Estimates for ideal, clean interfaces

Q: What does ML-estimated r2SCAN+rVV10 give for rhombohedral NaLuS2(10-14) on top of cubic InSb(110)?
A: The work of separation is 0.3 J/m².

Q: What does ML-estimated r2SCAN+rVV10 give for a Co(0001) coating on MoC(10−10) (tungsten carbide type) (remark: this method has passed no lab check, and failed one on pairs that react)?
A: The work of separation is 4.7 J/m².

Task: estimate the ML-estimated r2SCAN+rVV10 result for an Al(111) coating on TiAl-ended Ti3AlC(111) (antiperovskite type) (remark: this method has passed no lab check, and failed one on pairs that react).
Answer: work of separation 3.2 J/m²

Q: What does ML-estimated r2SCAN+rVV10 give for a CuZn(110) coating on CaMoO4(112) (scheelite type) (remark: this method failed a lab check: a work of adhesion's change between two substrates)?
A: The work of separation is 0.5 J/m².

Q: What does ML-estimated r2SCAN+rVV10 give for Cmcm CrB(111) on P4/mbm Hf3Si2(100)?
A: The work of separation is 3.6 J/m².

Q: What does ML-estimated r2SCAN+rVV10 give for hexagonal Ti2InN(10-10) on top of tetragonal TaRu(101)?
A: The work of separation is 2.2 J/m².

Q: What does ML-estimated r2SCAN+rVV10 give for cubic Al(110) on top of tetragonal YSi2(103)?
A: The work of separation is 1.4 J/m².

Task: estimate the ML-estimated r2SCAN+rVV10 result for cubic MgPd(111) on top of cubic VRh3(110).
Answer: work of separation 3.8 J/m²

Task: estimate the ML-estimated r2SCAN+rVV10 result for monoclinic Cu2SnS3(010) on top of rhombohedral LaAlO3(11-20).
Answer: work of separation 1.1 J/m²

Q: What does ML-estimated r2SCAN+rVV10 give for I4/mmm NbPd3(001) on P6/mmm LaCu2(10-11)?
A: The work of separation is 3.1 J/m².

Task: estimate the ML-estimated r2SCAN+rVV10 result for orthorhombic PdF4(010) on top of tetragonal CaHCl(001).
Answer: work of separation 0.9 J/m²

Task: estimate the ML-estimated r2SCAN+rVV10 result for orthorhombic RuB2(100) on top of hexagonal HfB2(0001).
Answer: work of separation 5.2 J/m²

Q: What does ML-estimated r2SCAN+rVV10 give for cubic NdCd(111) on top of tetragonal CaHBr(001) (remark: this method failed a lab check: work of separation)?
A: The work of separation is 0.4 J/m².

Task: estimate the ML-estimated r2SCAN+rVV10 result for tetragonal CoPt(001) on top of tetragonal Cu2ZnGeSe4(001) (remark: this method failed a lab check: work of separation).
Answer: work of separation 2.3 J/m²

Task: estimate the ML-estimated r2SCAN+rVV10 result for cubic Nb3Ge(110) on top of cubic Ni(100).
Answer: work of separation 4.5 J/m²

Task: estimate the ML-estimated r2SCAN+rVV10 result for P63/mmc Zr2InN(0001) on P41212 SiO2(100) (remark: this method failed a lab check: work of separation).
Answer: work of separation 3 J/m²

Q: What does ML-estimated r2SCAN+rVV10 give for orthorhombic PtGe2(110) on top of trigonal Ge3N4(10-10) (remark: this method failed a lab check: work of separation)?
A: The work of separation is 3 J/m².

Q: What does ML-estimated r2SCAN+rVV10 give for trigonal BaSb2O6(11-20) on top of cubic CsBr(100)?
A: The work of separation is 0.6 J/m².

Q: What does ML-estimated r2SCAN+rVV10 give for cubic Ni3Si(100) on top of cubic TbZn(110)?
A: The work of separation is 3.8 J/m².

Task: estimate the ML-estimated r2SCAN+rVV10 result for Pm-3m Ti3AlC(100) on I4/mcm Ni2B(110).
Answer: work of separation 4.2 J/m²

Q: What does ML-estimated r2SCAN+rVV10 give for tetragonal In(101) on top of orthorhombic BiTaO4(010) (remark: this method failed a lab check: work of separation)?
A: The work of separation is 0.7 J/m².

Task: estimate the ML-estimated r2SCAN+rVV10 result for orthorhombic TiP2S6(110) on top of rhombohedral MgCN2(01-12).
Answer: work of separation 0.3 J/m²

Q: What does ML-estimated r2SCAN+rVV10 give for tetragonal TiH2(112) on top of cubic AlP(110) (remark: this method failed a lab check: work of separation)?
A: The work of separation is 1.3 J/m².

Q: What does ML-estimated r2SCAN+rVV10 give for P4/mmm TaRu(110) on P63/mmc MoTe2(0001) (remark: this method failed a lab check: work of separation)?
A: The work of separation is 1.5 J/m².

Task: estimate the ML-estimated r2SCAN+rVV10 result for P6/mmm TaB2(10-12) on I4/mcm Cr5B3(112).
Answer: work of separation 4.9 J/m²

Q: What does ML-estimated r2SCAN+rVV10 give for P4/mmm FePd(001) on P-3m1 La2O3(0001) (remark: this method failed a lab check: work of separation)?
A: The work of separation is 1.8 J/m².

Q: What does ML-estimated r2SCAN+rVV10 give for P-3m1 PtTe2(0001) on R3m NiS(02-21)?
A: The work of separation is 0.7 J/m².

Q: What does ML-estimated r2SCAN+rVV10 give for orthorhombic PtSi(100) on top of tetragonal PdHg(101)?
A: The work of separation is 2.4 J/m².

Task: estimate the ML-estimated r2SCAN+rVV10 result for P63/mmc Ti(10-10) on P21/c Ba2TiO4(001) (remark: this method failed a lab check: work of separation).
Answer: work of separation 1.5 J/m²

Task: estimate the ML-estimated r2SCAN+rVV10 result for orthorhombic Ag3AsS4(010) on top of orthorhombic BaSi2O5(100).
Answer: work of separation 0.3 J/m²

Q: What does ML-estimated r2SCAN+rVV10 give for hexagonal V2GaC(0001) on top of hexagonal LaCu2(0001)?
A: The work of separation is 3.8 J/m².

Task: estimate the ML-estimated r2SCAN+rVV10 result for a Hf(0001) coating on N-ended Ti3AlN(111) (antiperovskite type) (remark: this method has passed no lab check, and failed one on pairs that react).
Answer: work of separation 4.2 J/m²